Estimated by a model fitted to DFT

β-Ga2O3 (space group C2/m), Si_Ga substitution beside Hf replacing a Ga atom by surrogate HSE06 -> complex binding energy, Hf_Ga(+1) + Si_Ga(+1) → Hf_Ga–Si_Ga(+2) -0.28 eV
4H-SiC (space group P63mc), complex of Te replacing a Si atom and a K interstitial by ML-HSE06 -> binding energy (positive if they attract) (Te_Si(0) + K_i(+1) + 2 e⁻ → Te_Si–K_i(-1)) 0.52 eV
bixbyite Y2O3, complex of a single F atom replacing O and one Be atom in an interstitial position at nearest-neighbour separation by estimated HSE06 (remark: shallow levels aren't counted) -> +1/-1 level, VBM-referenced 5.02 eV
quartz (SiO2) (space group P3221), Ca_Si-Ga_Si pair by ML-HSE06 -> neutral-state association energy 1.98 eV
AlN (space group P63mc), -1 state of substitutional Mn on the Al sublattice diffusing with a Al vacancy, wurtzite by ML-predicted r2SCAN -> long-range migration barrier 2.79 eV
monoclinic HfO2, Ag in place of one Hf atom paired with an O_i interstitial by surrogate HSE06 (remark: shallow levels aren't counted) -> transition level above valence band (-3/-5) 3.11 eV
silicon, interstitially diffusing I [-1] by ML-HSE06 -> migration barrier 1.25 eV
zinc-blende GaP (space group F-43m), Se_P-C_i pair by surrogate HSE06 -> binding energy of the complex formed via Se_P(+1) + C_i(+1) → Se_P–C_i(+2) -0.4 eV
hexagonal GaN, vacancy left by a missing Ga atom paired with interstitial K at nearest-neighbour distance by ML-estimated HSE06 -> binding energy (positive if they attract) (between neutral defects) 3.73 eV
θ-Al2O3, substitutional Ti on the Al site paired with a single Li interstitial at nearest-neighbour distance by estimated HSE06 -> binding energy with pair and constituents neutral 1.88 eV
monoclinic ZrO2, Ba on Zr's site next to Mg on Zr's site by estimated HSE06 -> binding energy of the -2 complex 1.54 eV
c-In2O3, Cr_i-Cr_i complex by surrogate HSE06 (remark: shallow levels aren't counted) -> ε(+2/+1) − E_V 2.26 eV